Neural-network predictions (not first-principles results)

## tetragonal Co₂IrRuW₂Zn₂ (P-4m2)
ML-r2SCAN results
shear modulus: 85 GPa

## tetragonal Ca₂FeNZn (P4/mmm)
ML-PBEsol with spin–orbit coupling results
phonon-limited resistivity at 300 K: 26.9 μΩ cm

## amorphous In₂O₃–MgO–SiO₂–SnO₂ (41.8 mol% In₂O₃, 39.7 mol% MgO, 9.9 mol% SiO₂, 8.5 mol% SnO₂)
ML-r²SCAN+rVV10 results
remark: a learned potential made the glass
density: 5.75 g/cm³

## monoclinic Ag₆Be₃Se₈Si₃Te₄ (C2/c)
ML-HSE06 with spin-orbit coupling where it matters, over all directions results
electron effective mass: 0.29 electron masses

## Mg4Sb2O9 (C2/c), (100) surface
ML-r2SCAN results
ionization energy: 5.99 eV

## NbC/InAs(001) interface
ML-r2SCAN results
interface energy: 0.95 J/m²

## amorphous SnO₂–In₂O₃–Al₂O₃ (81 mol% SnO₂, 16.1 mol% In₂O₃, 3 mol% Al₂O₃)
ML-r²SCAN+rVV10 results
remark: a learned potential made the glass
formation energy: -1.82 eV/atom

## PtGe on α-Ga2O3(11-20)
ML-r2SCAN results
interface energy: 1.46 J/m²

## Ba2AgO2Cl (R-3m), interstitial O, in the growth that favours it most
ML-r²SCAN with HSE06 band edges results
remark: further charges may be stable
formation energy with Fermi level in mid gap: 1.45 eV

## InAs/Al₀.₈₁₂₅In₀.₁₈₇₅As heterojunction grown on ZnSe₀.₃₁₂₅Te₀.₆₈₇₅(001)
ML-HSE06 with spin–orbit coupling results
remark: this method failed a lab check
hole barrier from the first layer into the second: 0.42 eV

## LuBO3 (Cmcm), (021) surface
ML-r2SCAN results
ionization energy: 6.50 eV

## Y3H3C4NO3 (P21), at 300 K
ML-r2SCAN results
isotopically pure lattice thermal conductivity: 3.20 W/(m K)

## BaCrHfO6 (P-421m)
ML-r²SCAN+U and HSE06 results
static dielectric constant: 17.9

## orthorhombic Al₁₄B₇N₂₂Si (Pnn2)
ML-r²SCANh results
electronic permittivity: 4.33

## orthorhombic Ga₄Ni₅Y₂ (Fmmm)
ML-r2SCAN results
shear modulus: 53 GPa

## orthorhombic AlN₂Y (Pmc2₁), yttrium vacancy diffusion, ion charge: 3, path: the easiest
ML-HSE06 on a learned potential's paths results
migration barrier: 1.67 eV

## tetragonal Al₃CP (I422)
ML-r2SCAN results
remark: without LO-TO splitting
highest zone-center phonon: 668 cm⁻¹

## (0 0 1) monoclinic CsI₆K₂Rb₃ surface (C2/m)
ML-r²SCAN+rVV10 results
surface energy: 0.20 J/m²

## monoclinic AgF₆MgMo (C2/c)
ML-r²SCAN+U results
hole mass: 9.2 m_e

## V₃Pt/4H-SiC(0001) interface
ML-r2SCAN results
interface energy: 1.76 J/m²

## Li2NiAs (P63/mmc), (10-10) surface
ML-r2SCAN results
surface energy: 0.71 J/m²

## (1 3 0) monoclinic NiSi₂Ti₂ surface (C2/m)
ML-r2SCAN results
work function: 4.36 eV

## LuCo4Ge2 (P42/mnm), (311) surface
ML-r2SCAN results
surface energy: 1.67 J/m²

## Ni(111) on NiSi2(111) (fluorite structure)
ML-r²SCAN+rVV10 results
remark: this method failed a lab check
work of separation: 3.68 J/m²